Machine-learning estimates (not simulated directly).

| formula | method | remark | work of separation [J/m²] |
|---|---|---|---|
| Mo3Ge(100) on a nickel nitride (0001) substrate | ML-r²SCAN+rVV10 | this method failed a lab check | 4.53 |
| Ir3Si(001) on a calcium hydride chloride (001) substrate | ML-r²SCAN+rVV10 | this method failed a lab check | 0.60 |
| ditungsten carbide (010) on an aluminum antimonide (100) substrate | ML-r²SCAN+rVV10 | this method failed a lab check | 3.04 |
| iridium(110) on a GeAsSe(001) substrate | ML-r²SCAN+rVV10 | this method failed a lab check | 2.28 |
| sodium octafluoroprotactinate(V) (112) on a calcium fluoride (111) substrate | ML-r²SCAN+rVV10 | this method failed a lab check | 0.65 |
| Pmmn Cu3Sn(001) on Fm-3m NaF(100), fit 2 | ML-r²SCAN+rVV10 | this method failed a lab check | 0.31 |
| P-6m2 WN(0001) on Fm-3m LiF(100) | ML-r²SCAN+rVV10 | this method failed a lab check | 0.52 |
| chromium aluminum carbide (10-10) on a nickel monosilicide (011) substrate | ML-r²SCAN+rVV10 | this method failed a lab check | 2.37 |
| P63/mmc Zr(10-11) on P6/mmm LaZn5(11-21), fit 2 | ML-r²SCAN+rVV10 | this method failed a lab check | 3.03 |
| Im-3m Nb(110) on Fd-3m HfW2(111), fit 3 | ML-r²SCAN+rVV10 | this method failed a lab check | 5.90 |
| ZrRh3(111) on a hafnium disulfide (0001) substrate | ML-r²SCAN+rVV10 | this method failed a lab check | 1.69 |
| P-4m2 Ga2AsP(100) [zincblende (110)] on I4122 CdAs2(110) | ML-r²SCAN+rVV10 | this method failed a lab check | 0.76 |
| lithium nitride (11-20) on a magnesium silicon arsenide (001) substrate | ML-r²SCAN+rVV10 | this method failed a lab check | 1.73 |
| Pnma YCuS2(001) on Pnma IrSi(011) | ML-r²SCAN+rVV10 | this method failed a lab check | 1.08 |
| Im-3m Nb(110) on F-43m InP(110) | ML-r²SCAN+rVV10 | this method failed a lab check | 2.80 |
| Fm-3m SrSe(100) on Pm-3m NdCd(111) | ML-r²SCAN+rVV10 | this method failed a lab check | 0.98 |
| P-6m2 WC(11-20) on I4/mcm CuAl2(110) | ML-r²SCAN+rVV10 | this method failed a lab check | 3.67 |
| P4/nmm PbClF(001) on F-43m BN(110) | ML-r²SCAN+rVV10 | this method failed a lab check | 0.30 |
| P-3m1 Ag2F(01-11) on P63/mmc Ti(10-11) | ML-r²SCAN+rVV10 | this method failed a lab check | 4.12 |
| P6422 TaSi2(10-10) on P21/c La2Si2O7(011) | ML-r²SCAN+rVV10 | this method failed a lab check | 1.46 |
| gadolinium oxide (110) on a lanthanum yttrium oxide (001) substrate, lattice match 3 | ML-r²SCAN+rVV10 | this method failed a lab check | 1.77 |
| LaRh2(110) on a praseodymium oxyselenide (0001) substrate | ML-r²SCAN+rVV10 | this method failed a lab check | 1.65 |
| P43212 ZnP2(001) on F-43m InSb(111)A | ML-r²SCAN+rVV10 | this method failed a lab check | 0.63 |
| indium arsenide (110) on a bismuth telluride (0001) substrate | ML-r²SCAN+rVV10 | this method failed a lab check | 0.27 |
| P-3m1 ZrS2(0001) on Pnma LaYO3(100) | ML-r²SCAN+rVV10 | this method failed a lab check | 0.49 |
| Ge2As2Te5(0001) on an arsenic triselenide (010) substrate | ML-r²SCAN+rVV10 | this method failed a lab check | 0.30 |
| potassium hydride (100) on a cuprous oxide (110) substrate | ML-r²SCAN+rVV10 | this method failed a lab check | 1.46 |
| P4/mmm FePd(100) on P63/mmc CuAlO2(10-10) | ML-r²SCAN+rVV10 | this method failed a lab check | 1.47 |
| F-43m GaSb(110) on P63mc GaN(10-10) | ML-r²SCAN+rVV10 | this method failed a lab check | 1.17 |
| Ir3Si(001) on a zirconium(10-11) substrate, lattice match 3 | ML-r²SCAN+rVV10 | this method failed a lab check | 6.00 |
| Cmcm Sr3Sn2O7(100) on Pm-3m SrTl(111) | ML-r²SCAN+rVV10 | this method failed a lab check | 1.04 |
| C2/c Nb2O5(100) on Pnma Mg2SiO4(010) | ML-r²SCAN+rVV10 | this method failed a lab check | 1.69 |